A fitted model's guesses for possibly hypothetical materials (not calculations).

crystal, space group, functional, result
Tl4TeSe5, P-1, ML-r²SCAN+rVV10, hole DOS effective mass 1.43 m_e
EuGeBr, P-3m1, ML-r²SCAN+rVV10, 400–700 nm absorption cross section per volume of a sphere in water in the small-particle limit 13.4 μm²/μm³
KBePO4, P-42m, ML-r²SCAN, electron density-of-states effective mass 0.53 m_e
NaUO2(AsO4), P-1, ML-r²SCAN, highest infrared-active longitudinal optical mode frequency 984 cm⁻¹